A fitted model's guesses for possibly hypothetical materials (not first-principles results).

Q: What does ML-r²SCAN give for monoclinic Ni$_4$Pt$_3$V$_2$(20-1) surface in C2/m?
A: The surface energy is 2.36 J/m2.

Task: estimate the ML-r2SCAN+rVV10 result for cubic Gd$_3$OTl(100) surface in Pm-3m.
Answer: surface energy 1.17 J/m2

Q: What does ML-r2SCAN+rVV10 give for BaAg$_2$(011) (Imma) on a MgTe(10-10) (P6$_3$mc) substrate (remark: this method failed a lab check)?
A: The work of separation is 0.79 J/m².

Q: What does ML-r2SCAN+rVV10 give for Al(111) on WB(112) (α-MoB structure) (remark: this method failed a lab check)?
A: The work of separation is 2.88 J/m².